{"formula": "Au5GeSb", "sg": "P4/mmm", "xc": "ML-DFT (r2SCAN)", "second-order elastic constant C11 [GPa]": 131}